These calculated values have been blurred a little, so none is exact.

For the shift in band alignment of Al0.25Ga0.75N with respect to GaN for substitutional Te on the N site at the Al0.25Ga0.75N/GaN(0001) interface (2.85×10¹⁴/cm²), the approximate HSE06 value is 0.1 eV.
Within the approximate r2SCAN approximation, the E_seg per defect for a (10-12) grain boundary in ruthenium doped interstitially with oxygen at position 1 takes the value about -1.78 eV.
Modelling F on O's site next to F on O's site in ZrSiO4 (I41/amd) (remark: F_O–F_O(0) has rearranged away from the named sites; the host may rearrange around F_O–F_O(0)) with approximate HSE06, one finds that the metastable (0/+) thermodynamic transition level above the valence band edge is about 3.82 eV.
At the approximate HSE06 level, the metastable (3+/4+) thermodynamic transition level below the conduction band edge for a pair made of titanium substituting for zirconium and carbon substituting for oxygen in monoclinic ZrO2 is about 2.94 eV.
For the ideal work of separation for the Cr (110)/C-terminated MoC (0001) interface, the approximate r2SCAN+rVV10 value is about 8.01 J m-2.
Our approximate HSE06 estimate of the pair binding energy for neutral defects (> 0 is attractive) for a pair made of oxygen substituting for nitrogen and fluorine substituting for nitrogen in GaN is about 0.48 eV.
[approximate r2SCAN (VASP, relaxed, k points: 4)] The segregation energy with respect to a bulk site for As for Si in plane 4 (site 1, with 4 Si as neighbours) at a contact of amorphous Ti0.50Si0.50 on Si, sample 14 is about -0.7 eV.
The value we adopt for the approximate r2SCAN rigid work of separation of the crystalline Au3W–Al2O3 interface (remark: a learned potential made the glass) is 1.63 J m-2.
The predicted E_seg (from bulk Si) for Te in place of Ge or Si at the interface of Si on Si0.75Ge0.25(001) (0.83×10¹⁴ per cm²) (remark: the alloy is an ordered stand-in), using approximate r2SCAN, is about 0.00 eV.
Here the pair binding energy for (Ga_In–N_O)⁰ formed from Ga_In⁰ + N_O⁰ (> 0 is attractive) for a pair made of nitrogen substituting for oxygen and gallium substituting for indium in bixbyite In2O3 (Ia-3) is given by approximate r2SCAN as about -0.1 eV.
The entry for V_O-mediated C_O diffusion in Al2O3 (C2/m, θ-phase, -2 charge state) (remark: At the highest saddle the closed shell isn't the lowest electronic state) records the approximate HSE06 highest saddle-point energy for solute jumps as about 2.95 eV.
For O in place of As at the interface of In0.5Al0.5As on In0.5Ga0.5As(001) (1.44×10¹⁴ per cm²), approximate HSE06 gives the bulk-to-interface segregation energy ΔE_seg (In0.5Ga0.5As bulk reference) as -1.1 eV.
